Surrogate-model predictions.

RhSn$_{2}$/ZnS (001) metal-semiconductor junction by ML-r²SCAN → interface energy E$_{int}$ 1.0 J/m2
ScPd$_{2}$Ga/InGaP$_{2}$ (001) metal-semiconductor junction by ML-r²SCAN → interface energy E$_{int}$ 0.3 J/m2
TiPt$_{8}$/O-terminated diamond (110) metal-semiconductor junction by ML-r²SCAN → interface energy E$_{int}$ 1.3 J/m2
VAu$_{2}$/Cd$_{2}$SeTe (001) metal-semiconductor junction by ML-r²SCAN → interface energy E$_{int}$ 0.6 J/m2
TiIr3 on CdSe(0001) by ML-r²SCAN → interface energy E$_{int}$ 1.0 J/m2
ZrGa2 on F-terminated diamond(001) by ML-r²SCAN → interface energy E$_{int}$ -2.4 J/m2
Pt/ZnO (000-1) metal-semiconductor junction by ML-r²SCAN → interface energy E$_{int}$ 1.5 J/m2
ZrAl$_{3}$/F-terminated diamond (100) metal-semiconductor junction by ML-r²SCAN → interface energy E$_{int}$ -2.4 J/m2
Hf$_{2}$Ni/InGaAs$_{2}$ (110) metal-semiconductor junction by ML-r²SCAN → interface energy E$_{int}$ -0.1 J/m2
Nb$_{3}$Ge/GaN (10-10) metal-semiconductor junction by ML-r²SCAN → interface energy E$_{int}$ 1.1 J/m2
TiAl3 on AlN(000-1) by ML-r²SCAN → interface energy E$_{int}$ 1.8 J/m2
Zr2Cu on CdSe(10-10) by ML-r²SCAN → interface energy E$_{int}$ -0.7 J/m2